Surrogate-model predictions for materials that may not exist (not first-principles results)

When Ru migration by the vacancy mechanism in Ru2FeGa (space group I4/mmm) (path: the easiest) is calculated with ML-r2SCAN on a learned potential's paths, the migration barrier is 2.4 eV.

When C2 Ta1 Ti1 (space group P4/mmm) is calculated with ML-r2SCAN, the resistivity at 300 K is 15 μΩ cm.

We ran ML-r2SCAN on a film of yttrium on c-BN (001) and found that its interface energy is 0.9 J/m².

We ran ML-r2SCAN on Li1 O6 P1 W1 (space group R3) and found that its electronic permittivity is 4.2.